Machine-learning estimates for possibly hypothetical materials (not simulated directly):

formula & functional & grain-boundary segregation free energy ΔG$_{seg}$ [eV] \\
\hline
Sr solute in Ru at 500 K & ML-r²SCAN & -1.68 \\